{"formula": "NdBa2SbO6", "sg": "Fm-3m, #225", "xc": "ML-r2SCAN", "remark": "4f levels left out", "estimated band gap [eV]": 4.75}
{"formula": "LaBi2", "sg": "P-1", "xc": "ML-r2SCAN+rVV10", "K0 [GPa]": 47.5}
{"formula": "germanium zirconium zinc tellurium oxide glass (Zr/(Ge+Zr+Zn+Te) = 0.2, Zn/(Ge+Zr+Zn+Te) = 0.09, Te/(Ge+Zr+Zn+Te) = 0.06)", "xc": "ML-r2SCAN+rVV10", "remark": "a learned potential made the glass", "mass density (ρ) [g/cc]": 4.46}
{"formula": "Cu3BaSi(201) surface", "sg": "P4/nmm, #129", "xc": "ML-r2SCAN", "surface energy per unit area [J m⁻²]": 0.79}
{"formula": "MgBaBr2F2", "sg": "Imm2, #44", "xc": "ML-r2SCAN", "effective mass of a hole (m*h) [m_0]": 2.06}
{"formula": "SnAg11CdV3Se10S6", "sg": "P21/c, #14", "xc": "ML-r2SCAN and r2SCAN+rVV10", "static dielectric constant κ": 10.5}
{"formula": "AgMg(110) on MoB(110) (α-MoB structure)", "xc": "ML-r2SCAN+rVV10", "remark": "this method failed a lab check", "work of separation W_sep [J m⁻²]": 2.42}
{"formula": "LiTl2Sb6Te9Br3", "sg": "P-1", "xc": "ML-r2SCAN+rVV10", "K0 [GPa]": 22.6}
{"formula": "Ti2Y2O5Te2", "sg": "I4/mmm, #139", "xc": "ML-r2SCAN+rVV10", "E_f [eV per atom]": -2.97}
{"formula": "ZrGa2 on GaSb(110)", "xc": "ML-r2SCAN with HSE06 band edges", "remark": "this method failed a lab check", "electron Schottky barrier [eV]": 0.30}
{"formula": "Ga0.625In0.375As–InSb heterointerface grown on GaSb(001)", "xc": "ML-HSE06 + spin-orbit coupling", "remark": "this method failed a lab check", "conduction band offset of InSb with respect to In0.375Ga0.625As [eV]": 0.71}
{"formula": "PtRb2C2", "sg": "P4122, #91", "case": "T = 300 K", "xc": "ML-r2SCAN", "κ_lat without phonon-isotope scattering [W/mK]": 4.6}
{"formula": "P-3m1 BaMg2Sb2(0001) on P63mc ZnO(11-20)", "xc": "ML-r2SCAN+rVV10", "remark": "this method failed a lab check", "work of separation W_sep [J m⁻²]": 1.48}
{"formula": "amorphous Ta61S39 oxide", "xc": "ML-r2SCAN+rVV10", "remark": "a learned potential made the glass", "energy of formation from the elements [eV per atom]": -2.54}
{"formula": "amorphous Te66Sc34 oxynitride with 10% N", "xc": "an ML model of a learned potential", "mass density (ρ) [g/cc]": 4.44}
{"formula": "Re6Cr3Ca6Si2O38", "sg": "Cm, #8", "xc": "ML-HSE06", "estimated band gap [eV]": 2.32}